Approximate values from a learned model for possibly hypothetical materials:

[ML-DFT (r2SCAN)] NpO(AsO4) (Pm), (11-1) surface: estimated surface gap = 0.88 eV